| Compound | Space group | Functional | Distance to the next valence band [eV] |
|---|---|---|---|
| BeGa2Te4 | No. 111 | ML-r2SCAN+rVV10 | 0.000 |